Machine-learning estimates, not calculations

compound; symmetry; case; method; result
zinc-blende gallium antimonide; F-43m; silicon substituting for antimony paired with rhenium substituting for gallium; ML-HSE06; E_bind ((Re(Ga)–Si(Sb))^{-} from Re(Ga)^{0} + Si(Sb)^{-}, positive means attraction) 0.1 eV
rutile GeO2; P42/mnm; Al on Ge's site next to Mo on Ge's site; ML-HSE06; E_bind ((Al(Ge)–Mo(Ge))^{0} from Al(Ge)^{-} + Mo(Ge)^{+}, positive means attraction) 0.52 eV